Estimates from a network trained on simulations for materials that may not exist (not first-principles results)

| Formula | Symmetry | Method | m* (hole polaron) [m0] |
|---|---|---|---|
| tetragonal Na3AuO3 | P42/mnm, no. 136 | ML-DFT-r2SCAN | 11 |